compound; space group; functional; imaginary part of the relative permittivity at 633 nm
SrGa₂Bi; P4/mmm; ML-r2SCAN+rVV10; 20.5